Task: estimate the ML-DFT-PBEsol result for a (10-14)-oriented In$_5$Si$_2$ surface (R-3m).
Answer: E$_{surf}$ 0.49 J/m^2